Machine-learning estimates for real and hypothetical materials (not simulated directly).

## Pt₅Ga₃/Si(001) Schottky junction, with W segregation
ML-r2SCAN results
interface energy: 0.19 J/m2

## Li4CoBa3O8 in C2/m
ML-r2SCAN+U results
effective mass of a hole (m*_h): 3.7 m_e

## In0.1875Al0.0625Ga0.75As/Zn0.9375Mg0.0625Se on InP(001)
ML-HSE06 with spin–orbit coupling results
remark: this method failed a lab check
conduction band step from the first layer to the second layer: 0.43 eV

## trigonal MgZnSi₂P₄ in P3, temperature: 300
ML-r2SCAN results
directionally averaged lattice thermal conductivity κ_l at 300 K for a monoisotopic composition (Peierls–Boltzmann equation, r2SCAN): 17.4 W/(m K)

## amorphous Bi22Ge9S69
ML-HSE06 results
remark: a learned potential made the glass
predicted E_g (without band tails): 2.44 eV

## tetragonal BaIrSnGe in P4/nmm
ML-r2SCAN results
room-temperature resistivity: 28.5 μΩ-cm

## Cd/AlN(0001) Schottky junction
ML-r2SCAN with HSE06 band edges results
remark: this method failed a lab check
φ_Bn: 1.95 eV

## Ge₂₂Se₃₆Si₁₀Te₃₂ glass
ML-r2SCAN+D3 results
remark: a learned potential made the glass
predicted E_g (without band tails): 1.28 eV

## triclinic K₃NpMo₂O₁₀ in P-1, substitutional C on the K site
ML-r2SCAN with HSE06 band edges results
remark: further charges may be stable
(-1/0) CTL above the VBM: 3.22 eV

## orthorhombic CaFeC₂ in Fmm2
ML-r2SCAN results
unscreened plasma frequency: 0.98 eV

## orthorhombic Rb₃AuO (rubidium auride oxide) in Pnma
ML-r2SCAN results
formation energy from the elements: -0.74 eV/atom

## monoclinic PbSeO₄ (lead(II) selenate) in P2₁/c, (010) face, from the bulk band edges
ML-HSE06 results
ionization energy: 8.54 eV

## monoclinic NbIn₃₁Bi₁₆P₁₆ in C2
ML-r2SCAN+rVV10 results
formation energy from the elements: -0.12 eV/atom

## (401)-oriented tetragonal LaB₂C₂ surface in P4/mbm
ML-PBEsol results
surface formation energy: 1.79 J/m2

## TbInZrS5 in P-1, (001) surface
ML-r2SCAN+rVV10 results
remark: 4f levels left out
ionization energy: 6.58 eV

## monoclinic LiPdBi₂O₄ in P2₁
ML-HSE06 results
predicted electronic band gap: 1.31 eV